Surrogate-model predictions

surrogate r²SCAN+rVV10 gives cubic Ni₃Ge (100) grown on cubic Mg₂Si (110) (remark: this method failed a lab check: work of separation) an ideal work of separation of 3.7 J/m2.

surrogate r²SCAN+rVV10 gives rhombohedral RbYS₂ (112̄0) grown on orthorhombic MoO₃ (100) an ideal work of separation of 0.5 J/m2.

surrogate r²SCAN+rVV10 gives tetragonal PrSF (001) grown on cubic ZnTe (110) an ideal work of separation of 0.3 J/m2.

surrogate r²SCAN+rVV10 gives Pnma MgB4(100) on I4/mmm Dy2O2Te(101) an ideal work of separation of 1.2 J/m2.

surrogate r²SCAN+rVV10 predicts that tetragonal La₂BiO₂ (103) grown on cubic Rh (100) has an ideal work of separation of 2.3 J/m2.

surrogate r²SCAN+rVV10 gives Fm-3m HfN(100) on F-43m AlSb(110) (remark: this method failed a lab check: work of separation) an ideal work of separation of 1.3 J/m2.

surrogate r²SCAN+rVV10 predicts that Sb (0001) deposited on rutile-structured MgF₂ (101) (remark: this method failed a lab check: a work of adhesion's change between two substrates) has an ideal work of separation of 0.2 J/m2.

surrogate r²SCAN+rVV10 gives Au (001) deposited on B-type pentoxide-structured Ta₂O₅ (111) (remark: this method failed a lab check: a work of adhesion's change between two substrates) an ideal work of separation of 0.6 J/m2.

surrogate r²SCAN+rVV10 gives cubic PbS (111) grown on rhombohedral KNdS₂ (101̄1) an ideal work of separation of 0.5 J/m2.

surrogate r²SCAN+rVV10 predicts that cubic Al (111) grown on tetragonal Nb₅Ge₃ (101) has an ideal work of separation of 3 J/m2.

surrogate r²SCAN+rVV10 predicts that tetragonal TaAs (103) grown on tetragonal Mo₅Si₃ (100) has an ideal work of separation of 3.2 J/m2.

surrogate r²SCAN+rVV10 predicts that trigonal Pr₂O₃ (0001) grown on trigonal CaMg₂N₂ (0001) has an ideal work of separation of 1.1 J/m2.

surrogate r²SCAN+rVV10 gives Sc (0001) deposited on rock salt-structured NbC (110) (remark: this method has passed no lab check, and failed one on pairs that react) an ideal work of separation of 4.7 J/m2.

surrogate r²SCAN+rVV10 gives monoclinic MoTe₂ (001) grown on cubic ZrRh₃ (110) an ideal work of separation of 1.9 J/m2.

surrogate r²SCAN+rVV10 gives W (110) [Im3̄m] grown on cubic V (111) an ideal work of separation of 5.7 J/m2.

surrogate r²SCAN+rVV10 predicts that Sr (111) deposited on rock salt-structured HfN (001) (remark: this method has passed no lab check, and failed one on pairs that react) has an ideal work of separation of 1.1 J/m2.

surrogate r²SCAN+rVV10 gives orthorhombic FeP₂ (101) grown on cubic SrMnO₃ (100) an ideal work of separation of 2.9 J/m2.

surrogate r²SCAN+rVV10 gives tetragonal TaP (103) grown on orthorhombic Co₂Si (101) an ideal work of separation of 3.8 J/m2.

surrogate r²SCAN+rVV10 predicts that hexagonal Pt₂Ge (101̄0) grown on hexagonal Pd₂Si (101̄0) has an ideal work of separation of 4 J/m2.

surrogate r²SCAN+rVV10 predicts that Fm-3m InTe(100) on Pm-3m Mg3NF3(100) (remark: this method failed a lab check: work of separation) has an ideal work of separation of 0.6 J/m2.

surrogate r²SCAN+rVV10 predicts that cubic PrB₆ (111) grown on hexagonal MoSe₂ (0001) (remark: this method failed a lab check: work of separation) has an ideal work of separation of 0.4 J/m2.

surrogate r²SCAN+rVV10 gives P63/mmc BaAgP(0001) on C2/c MgGeO3(110) an ideal work of separation of 0.6 J/m2.

surrogate r²SCAN+rVV10 predicts that cubic Ta (100) grown on rhombohedral HgIn (011̄2) has an ideal work of separation of 2.6 J/m2.

surrogate r²SCAN+rVV10 predicts that hexagonal Pt₂Si₃ (0001) grown on hexagonal Hf₃Al₃C₅ (0001) has an ideal work of separation of 3 J/m2.